These calculated values have been blurred a little, so none is exact

Q: What does approximate r2SCAN give for P on As moving with a neighbouring V_As in charge state -1 in GaAs (zinc-blende)?
A: The energy barrier for diffusion (excluding formation) (in all three dimensions) is 1.81 eV.

Task: estimate the approximate r2SCAN result for Ru atom at an interstitial site, q = +4 in In2O3 (Ia-3) (bixbyite, unpaired electrons: 2) (remark: The lowest form's or the saddle's largest moves, in the smaller cell and then in HSE06, add up to over 0.8 Å, so HSE06's value is less sure).
Answer: migration energy (in all three dimensions) 1.94 eV

Q: What does approximate HSE06 give for Sn at a Hf site next to Sr on the Hf site in monoclinic HfO2?
A: The fixed-charge binding energy (q = -2) is 0.24 eV.

Q: What does approximate HSE06 give for the Sb-on-Ge substitution in the first coordination shell of the Ge monovacancy in rutile GeO2 (remark: the host may rearrange around Sb_Ge–v_Ge(0); v_Ge(0) can rearrange into a lower defect; the host may rearrange around v_Ge(0); v_Ge can rearrange into a lower defect)?
A: The neutral-state association energy is 3.43 eV.

Task: estimate the approximate HSE06 result for Ca replacing an Y atom paired with a missing Y atom in cubic Y2O3 (Ia-3) (remark: Ca_Y–v_Y(-4) may not be converged).
Answer: (-3/-4) level measured from the valence band maximum 1.9 eV

Task: estimate the approximate HSE06 result for C on O's site next to interstitial Cu in α-Al2O3 (remark: C_O–Cu_i(+5) can rearrange into a lower defect; C_O–Cu_i(+5) may not be converged; C_O–Cu_i(+4) may not be converged; the host may rearrange around C_O–Cu_i(+5); a level of C_O–Cu_i may be missing).
Answer: +5/+4 level, VBM-referenced 1.15 eV

Q: What does approximate HSE06 give for an extra H atom between lattice sites paired with O substituting for C at nearest-neighbour distance in 4H-SiC (P63mc)?
A: The transition level below conduction band (+3/+1) is 2.59 eV.

Task: estimate the approximate HSE06 result for the nearest-neighbour pair of Ga on the Sn sublattice and Sb on the Sn sublattice in rutile SnO2.
Answer: +1/0 charge-state transition energy above the VBM 0.8 eV

Q: What does approximate HSE06 give for Ca_int(+2) in zircon, ZrSiO4?
A: The rate-limiting migration barrier (along [0 0 1]) is 0.09 eV.

Q: What does approximate r2SCAN give for migration of interstitial boron in HfZrO4 (Pc) (ordered ferroelectric, charge +3)?
A: The kinetic barrier to long-range diffusion (along [1 0 0]) is 0.58 eV.

Q: What does approximate HSE06 give for sodium substituting for magnesium next to a V_Mg vacancy in rock-salt MgO?
A: The location of ε(-2/-3) above the valence band edge is 1.78 eV.

Task: estimate the approximate HSE06 result for the Na_Sr-V_O complex in tetragonal SrTiO3 (remark: sensitive to the host's soft mode; the perfect host can distort, which the reference lacks).
Answer: binding energy evaluated at the conduction band's bottom -0.15 eV

Q: What does approximate HSE06 give for Be substituting for Ga with the N-on-O substitution as its nearest neighbour in β-Ga2O3?
A: The binding energy for Be_Ga(-1) + N_O(-1) → Be_Ga–N_O(-2) is -0.95 eV.

Q: What does approximate HSE06 give for the nearest-neighbour pair of a single In vacancy and the Be-on-Ga substitution in In0.5Ga0.5As, with In and Ga in alternate (001) planes (the real alloy is mostly random) (remark: Be_Ga–v_In can rearrange into a lower defect; v_In can rearrange into a lower defect)?
A: The complex binding energy with E_F at the conduction band's bottom is -0.52 eV.

Q: What does approximate r2SCAN give for Cl interstitial [+1] in Si (Fd-3m) (diamond-cubic) (remark: The program warned of excitonic_instability at the lowest form or on the highest hop, so an electronic state may not be the lowest; At the highest saddle the closed shell isn't the lowest electronic state)?
A: The energy barrier for diffusion (excluding formation) (in all three dimensions) is 2.15 eV.

Q: What does approximate HSE06 give for Zr on Sc's site next to a vacancy of O in bixbyite Sc2O3?
A: The ε(0/-1) measured down from the conduction band edge is 0.08 eV.

Task: estimate the approximate HSE06 result for Hf on Al's site next to a vacancy of La in rhombohedral LaAlO3 (R-3c) (remark: the host may rearrange around Hf_Al–v_La(0)).
Answer: neutral binding energy 5.53 eV

Task: estimate the approximate HSE06 result for W occupying one In site as a nearest neighbour of the Zn-on-Ga substitution in crystalline InGaZnO4, with Ga and Zn ordered in rows (remark: W_In(+3) may not be converged).
Answer: equilibrium binding energy at mid-gap 1.2 eV

Task: estimate the approximate HSE06 result for Al substituting for Ga paired with a Mn atom occupying a Ga site in wurtzite GaN.
Answer: binding energy when E_F lies at mid-gap -0.25 eV

Q: What does approximate HSE06 give for a Hf atom occupying a Zr site next to La on the Zr site in monoclinic ZrO2 (P21/c)?
A: The binding energy (positive if they attract) (Hf_Zr(0) + La_Zr(-1) → Hf_Zr–La_Zr(-1)) is -0.25 eV.

Task: estimate the approximate HSE06 result for N substituting for O next to N in place of one O atom in α-quartz SiO2 (remark: the host may rearrange around N_O–N_O(+2)).
Answer: binding energy of the pair in charge state +2 1.81 eV

Task: estimate the approximate HSE06 result for Se replacing a P atom paired with Sn substituting for In in zinc-blende InP (F-43m).
Answer: energy of the +2/+1 transition below the conduction band bottom 0.41 eV

Q: What does approximate HSE06 give for a complex of Mg replacing an Al atom and an O_N substitution in wurtzite AlN?
A: The binding energy, neutral complex from neutral partners is 5.89 eV.

Q: What does approximate HSE06 give for the H_i defect and Be at a site normally held by B on neighbouring sites in BN (F-43m)?
A: The E(0/-2) − E_VBM is 5.48 eV.

Q: What does approximate HSE06 give for the V_Hf defect and one Si atom in place of a host Hf atom on neighbouring sites in hafnon, HfSiO4?
A: The energy released by the reaction Si_Hf(0) + v_Hf(-1) → Si_Hf–v_Hf(-1) is 2.45 eV.

Task: estimate the approximate r2SCAN result for interstitial Ti atoms [+4] in YOF (rhombohedral) (remark: r2SCAN's barrier changed by +0.55 eV from the smaller supercell to the larger, so it may not be converged in the cell's size; In r2SCAN a form with the displaced host atom further from the guest, or the host further rearranged, lies up to 0.8 eV below the lowest compact form; In r2SCAN the search met a form with two or more host atoms on other elements' sites, 3.5 eV under the path's top; The r2SCAN search in 96 sites also met a path whose top is at only about 2.0 eV).
Answer: migration barrier (within the (0 0 1) plane) 2.36 eV

Task: estimate the approximate HSE06 result for the Ga-on-Ge substitution and N occupying one Ge site on neighbouring sites in Ge-I.
Answer: binding energy (positive if they attract) (Fermi level at the valence band's top) 0.64 eV

Task: estimate the approximate HSE06 result for Cl on S's site next to a vacancy of Zn in zinc-blende ZnS (F-43m).
Answer: binding energy (positive if they attract) (between neutral defects) 3.32 eV

Q: What does approximate r2SCAN give for Na_int^+1 in zinc-blende GaP?
A: The migration barrier (in all three dimensions) is 1.46 eV.

Q: What does approximate HSE06 give for N on S's site next to Re on W's site in tungstenite (WS2) (P63/mmc) (remark: the donor level of Re_W is probably too deep)?
A: The neutral binding energy is 1.4 eV.

Task: estimate the approximate HSE06 result for a complex of nitrogen replacing a sulfur atom and oxygen on the sulfur site in bulk 2H-MoS2 (remark: N_S–O_S(0) has its parts in two layers).
Answer: binding energy (positive if they attract) (Fermi level at the valence band's top) 0.13 eV

Q: What does approximate r2SCAN give for interstitial H in Ta (bcc)?
A: The long-range migration barrier (in all three dimensions) is 0.11 eV.